Compound & Method & Remark & V_th shift [V] \\
\hline
amorphous SiO2/HfO2 with an oxide layer of 50% B and 50% In & ML-r2SCAN & a learned potential made the glass; this method failed a lab check; the HfO2 is largely crystalline & -0.122 \\
amorphous SiO₂–HfO₂ dielectric stack incorporating a layer of Lu–Ti–O with cation fractions of 50% Lu and 50% Ti & ML-r2SCAN & a learned potential made the glass; this method failed a lab check; the HfO2 is largely crystalline & -0.091 \\
amorphous SiO2/HfO2 with an oxide layer of 75% V and 25% Tc & ML-r2SCAN & a learned potential made the glass; this method failed a lab check; the HfO2 is largely crystalline & -0.234 \\
amorphous SiO₂–HfO₂ dielectric stack incorporating a layer of B–La–O with cation fractions of 50% B and 50% La & ML-r2SCAN & a learned potential made the glass; this method failed a lab check; the HfO2 is largely crystalline & -0.466 \\
amorphous SiO₂–HfO₂ dielectric stack incorporating a layer of Dy–Pr–O with cation fractions of 75% Dy and 25% Pr & ML-r2SCAN & a learned potential made the glass; this method failed a lab check; the HfO2 is largely crystalline & -0.449 \\
amorphous SiO2/HfO2 with an oxide layer of 75% Al and 25% Bi & ML-r2SCAN & a learned potential made the glass; this method failed a lab check; the HfO2 is largely crystalline & -0.133 \\
amorphous SiO₂–HfO₂ dielectric stack incorporating a layer of Gd–Y–O with cation fractions of 50% Gd and 50% Y & ML-r2SCAN & a learned potential made the glass; this method failed a lab check; the HfO2 is largely crystalline & -0.425 \\
amorphous SiO₂–HfO₂ dielectric stack incorporating a layer of Sc–Ta–O with cation fractions of 50% Sc and 50% Ta & ML-r2SCAN & a learned potential made the glass; this method failed a lab check; the HfO2 is largely crystalline & -0.094 \\
amorphous SiO₂–HfO₂ dielectric stack incorporating a layer of Tm–C–O with cation fractions of 75% Tm and 25% C & ML-r2SCAN & a learned potential made the glass; this method failed a lab check; the HfO2 is largely crystalline & -0.292 \\
amorphous SiO₂–HfO₂ dielectric stack incorporating a layer of Mg–Sm–O with cation fractions of 50% Mg and 50% Sm & ML-r2SCAN & a learned potential made the glass; this method failed a lab check; the HfO2 is largely crystalline & -0.430 \\
amorphous SiO₂–HfO₂ dielectric stack incorporating a layer of Sc–Gd–O with cation fractions of 50% Sc and 50% Gd & ML-r2SCAN & a learned potential made the glass; this method failed a lab check; the HfO2 is largely crystalline & -0.294 \\
amorphous SiO₂–HfO₂ dielectric stack incorporating a layer of Te–Sc–O with cation fractions of 75% Te and 25% Sc & ML-r2SCAN & a learned potential made the glass; this method failed a lab check; the HfO2 is largely crystalline & -0.703 \\
amorphous SiO₂–HfO₂ dielectric stack incorporating a layer of Po–Ta–O with cation fractions of 75% Po and 25% Ta & ML-r2SCAN & a learned potential made the glass; this method failed a lab check; the HfO2 is largely crystalline & -0.865 \\
amorphous SiO₂–HfO₂ dielectric stack incorporating a layer of Nd–Bi–O with cation fractions of 75% Nd and 25% Bi & ML-r2SCAN & a learned potential made the glass; this method failed a lab check; the HfO2 is largely crystalline & -0.657 \\
amorphous SiO2/HfO2 with an oxide layer of Sr & ML-r2SCAN & a learned potential made the glass; this method failed a lab check; the HfO2 is largely crystalline & -1.148 \\
amorphous SiO2/HfO2 with an oxide layer of 75% Nb and 25% Yb & ML-r2SCAN & a learned potential made the glass; this method failed a lab check; the HfO2 is largely crystalline & -0.125 \\
amorphous SiO2/HfO2 with an oxide layer of 75% Ge and 25% Na & ML-r2SCAN & a learned potential made the glass; this method failed a lab check; the HfO2 is largely crystalline & -0.555 \\
amorphous SiO₂–HfO₂ dielectric stack incorporating a layer of W–Lu–O with cation fractions of 50% W and 50% Lu & ML-r2SCAN & a learned potential made the glass; this method failed a lab check; the HfO2 is largely crystalline & -0.083 \\
amorphous SiO2/HfO2 with an oxide layer of 50% Cs and 50% W & ML-r2SCAN & a learned potential made the glass; this method failed a lab check; the HfO2 is largely crystalline & -1.230 \\
amorphous SiO2/HfO2 with an oxide layer of 50% Be and 50% Mg, at 10.9×10¹⁴ cations/cm² & ML-r2SCAN & a learned potential made the glass; this method failed a lab check; the HfO2 is largely crystalline & -0.148 \\
amorphous SiO₂–HfO₂ dielectric stack incorporating a layer of Sm–Ta–O with cation fractions of 75% Sm and 25% Ta & ML-r2SCAN & a learned potential made the glass; this method failed a lab check; the HfO2 is largely crystalline & -0.357 \\
amorphous SiO2/HfO2 with an oxide layer of 50% V and 50% Y & ML-r2SCAN & a learned potential made the glass; this method failed a lab check; the HfO2 is largely crystalline & -0.237 \\
amorphous SiO₂–HfO₂ dielectric stack incorporating a layer of Sr–V–O with cation fractions of 50% Sr and 50% V & ML-r2SCAN & a learned potential made the glass; this method failed a lab check; the HfO2 is largely crystalline & -0.622 \\
amorphous SiO2/HfO2 with an oxide layer of 50% Sm and 50% Ce & ML-r2SCAN & a learned potential made the glass; this method failed a lab check; the HfO2 is largely crystalline & -0.479 \\